InSb<sub>3</sub>Se<sub>6</sub> (R3m), neutral Sb vacancy, Sb-rich regime | ML-r2SCAN | formation energy: 1.09 eV
Ra<sub>7</sub>Pa<sub>8</sub>O<sub>24</sub> (I4/mmm), neutral O vacancy, O-rich regime | ML-r2SCAN | formation energy: 6.56 eV
YCr2Rh2 (I4/mmm), neutral Y vacancy, Y-rich | ML-r2SCAN | formation energy: 4.26 eV
GaAl2P3 (Cc), neutral Al vacancy, Al-rich | ML-r2SCAN | formation energy: 5.35 eV
Cs<sub>2</sub>Rb<sub>2</sub>BeAs<sub>2</sub> (R-3m), neutral Be vacancy, Be-rich regime | ML-r2SCAN+rVV10 | formation energy: 1.70 eV
Li<sub>2</sub>MgZnSb<sub>2</sub> (P-4m2), neutral Zn vacancy, Zn-rich regime | ML-r2SCAN | formation energy: 1.29 eV
In<sub>32</sub>Pt<sub>17</sub> (P-4m2), neutral Pt vacancy, Pt-rich regime | ML-r2SCAN | formation energy: 0.59 eV
Sr32O31 (P2/m), neutral Sr vacancy, Sr-rich | ML-r2SCAN | formation energy: 1.10 eV